rhombohedral Ti6C (R-3, rhombohedral), (0001) surface | ML-r²SCAN | electron work function: 4.51 eV
La2Co3Bi4Mo3O21 (P21) | ML-r²SCAN+U+rVV10 and HSE06 | static k value: 27.5